- Al2LaSrGe2 (P-3m1): ML-r²SCAN permittivity at 633 nm (ε2) 14.7
- Mn2SeS6 (P-31m): ML-r2SCAN+rVV10 permittivity at 633 nm (ε2) 13.9
- Pt2LaSi (Pnma): ML-r²SCAN permittivity at 633 nm (ε2) 19.2
- Ni2Mg3Y2 (C2/m): ML-r²SCAN permittivity at 633 nm (ε2) 16.3